# ML estimates for possibly hypothetical materials

ML-r²SCAN run on Ru with K in solid solution (650 K) finished: segregation free energy at grain boundaries (ΔF_seg) = -1.72 eV
an ML model of a dielectric-dependent hybrid+SOC run on interface of β-Ga1.75In0.25O3 with β-Al1.25In0.25Ga0.5O3, (010) orientation, at the in-plane lattice constant of β-Al0.75In0.25GaO3 (remark: this method failed a lab check) finished: band offset VBM(β-In0.25Ga1.75O3) − VBM(β-Al1.25In0.25Ga0.5O3) = 0.11 eV
ML-r²SCAN+U run on SrMoF6 (P-1) finished: B_0 = 38.2 GPa
ML-HSE run on BaGeTe2 (P-1) finished: high-frequency dielectric constant ε_∞ = 8.2
ML-r²SCAN run on Rh2IrZn (P4/mmm), (100) surface finished: workfunction = 4.54 eV
ML-r²SCAN with HSE06's shift run on amorphous Si73Ir17B10 oxide (remark: a learned potential made the glass; this method failed a lab check) finished: estimated optical band gap E_g from the Tauc plot = 5.08 eV
ML-revTPSS run on Pa3Ga4Si4 (P2/m) finished: ΔE_f = -0.40 eV/atom
ML-r²SCAN run on Sm5Fe3Ge3Pd3C4 (P21/m) (remark: 4f levels left out) finished: estimated bandgap = 0.00 eV
ML-r²SCAN+rVV10 run on CsHg2F7 (Cmmm) finished: estimated bandgap = 0.00 eV
ML-PBEsol+U run on Gd2Ru2O7 (Fd-3m) finished: static dielectric constant ε_0 = 21.3
ML-r²SCAN+rVV10 run on AgBiF4 (I-4) finished: CBM effective mass = 1.50 m0
ML-r²SCAN run on Ba12CaMn6Rh6 (C2/m) finished: ΔE_f = -0.16 eV/atom
ML-r²SCAN+rVV10 with HSE06 band edges run on 1L-GaTe on a Sc(0001) electrode (remark: this method failed a lab check) finished: E_c − E_F at the interface = 0.90 eV
ML-r²SCAN run on Hf4MnCo3 (Pmmm) finished: Drude plasma frequency = 3.84 eV
ML-r²SCAN run on Pt7Cu on InGaAs2(001) finished: interfacial energy γ = -0.04 J m⁻²
ML-HSE run on Li6TaNbTe8 (P-6) finished: high-frequency dielectric constant ε_∞ = 6.44
ML-r²SCAN+rVV10 run on melt-quenched amorphous silicon zirconium lutetium niobium oxide (Si0.64Zr0.21Lu0.11Nb0.04O1.965) (remark: a learned potential made the glass) finished: formation energy per atom = -3.16 eV/atom
ML-r²SCAN run on Sm2Tl (Pmmn) finished: ΔE_f = -0.41 eV/atom
ML-r²SCAN run on Si3O6Br(010) slab (C2/m), from the bulk band edges finished: ionization energy = 7.18 eV
ML-r²SCAN+rVV10 run on MnCrNbTe4(010) slab (Cm) finished: workfunction = 4.87 eV
ML-r²SCAN+rVV10 run on melt-quenched amorphous zinc phosphorus gallium oxide (Zn0.47P0.37Ga0.16O1.635) (remark: a learned potential made the glass) finished: modulus of elasticity = 70 GPa
ML-r²SCAN run on PdCoO2–Si(111) interface, with Te segregated at the interface finished: interfacial energy γ = -3.99 J m⁻²
ML-r²SCAN+rVV10 run on Hf(0001) coating on PdCoO2(01−12) (remark: this method failed a lab check) finished: W_sep = 4.83 J m⁻²
ML-r²SCAN+rVV10 run on amorphous W37Zn34La17Al12 oxide (remark: a learned potential made the glass) finished: formation energy per atom = -2.47 eV/atom